A fitted model's guesses for possibly hypothetical materials (not first-principles results)

ML-r2SCAN+rVV10 run on fluorite-type PrH₂(111) on top of monoclinic LuNbO₄(010) finished: potential step due to the interface dipole = -1.04 eV
ML-r2SCAN+rVV10 run on rock-salt MgO(100) on top of rock-salt KH(100) finished: potential step due to the interface dipole = 1.14 eV
ML-r2SCAN+rVV10 run on tetragonal Tb₂O₂Te(101) on top of cubic SrTiO₃(100) finished: potential step due to the interface dipole = -1.51 eV
ML-r2SCAN+rVV10 run on cubic BAs(111)B on top of monoclinic Ba₃P₁₄(010) finished: potential step due to the interface dipole = 1.07 eV
ML-r2SCAN+rVV10 run on P6/mmm YB2(10-11) on P-3m1 Nd2O2Se(01-11) finished: potential step due to the interface dipole = 0.50 eV
ML-r2SCAN+rVV10 run on cubic Pd₁₃Te₃(100) on top of tetragonal InGaAs₂(001) [zincblende (100)] finished: potential step due to the interface dipole = 0.36 eV
ML-r2SCAN+rVV10 run on rhombohedral Ba₃Nb₂O₈(0001) on top of cubic PbTe(110) finished: potential step due to the interface dipole = -1.96 eV
ML-r2SCAN+rVV10 run on rhombohedral GeTe(11-20) on top of TiO₂(100) (P4₂/mnm) finished: potential step due to the interface dipole = -0.59 eV
ML-r2SCAN+rVV10 run on C2/m BaBiO3(10-1) on F-43m GaSb(110) finished: potential step due to the interface dipole = 0.05 eV
ML-r2SCAN+rVV10 run on P63mc GaN(10-10) on Imma BaPbO3(100) finished: potential step due to the interface dipole = -0.23 eV
ML-r2SCAN+rVV10 run on I-42m Zr3GeO8(001) on P42/mnm MgF2(110) finished: potential step due to the interface dipole = -0.34 eV
ML-r2SCAN+rVV10 run on hexagonal Sr(0001) on top of cubic TbNiSb(100) finished: potential step due to the interface dipole = -0.78 eV